compound & space group & method & result \\
\hline
(10-1) Al8In3Ni12Rh surface & P2_1/m & ML-DFT-r2SCAN & vacuum work function 4.54 eV \\
GaTe monolayer contacted by Sn (100) & - & ML-r2SCAN+rVV10 & ideal work of separation (unrelaxed) 0.32 J/m^2 \\